Learned estimates of DFT results for materials that may not exist (not calculations):

[ML-DFT (r2SCAN)] ScHfP₂ (space group I4₁/amd): 44 component of the elastic stiffness tensor in Voigt notation = 66 GPa
[ML-DFT (r2SCAN)] Er₂Lu₂Ir₃ (space group P4̄): 44 component of the elastic stiffness tensor in Voigt notation = 44 GPa
[ML-DFT (r2SCAN)] Ca₅Mg₃VGaFe (space group I4mm): 44 component of the elastic stiffness tensor in Voigt notation = 28 GPa
[ML-DFT (r2SCAN)] Nb₂Ga₂Pt₃Rh₉ (space group P4/mmm): 44 component of the elastic stiffness tensor in Voigt notation = 142 GPa
[ML-DFT (r2SCAN)] Ba₂Ni (space group C2/m): 44 component of the elastic stiffness tensor in Voigt notation = 6 GPa
[ML-DFT (r2SCAN)] SrGa6P2 (space group Pa-3): 44 component of the elastic stiffness tensor in Voigt notation = 35 GPa
[ML-DFT (r2SCAN)] Ba₂Ca₂AgSb₃O₁₂ (space group Im3̄m): 44 component of the elastic stiffness tensor in Voigt notation = 69 GPa
[ML-DFT (r2SCAN)] Hf₂Si₃S (space group I4̄): 44 component of the elastic stiffness tensor in Voigt notation = 88 GPa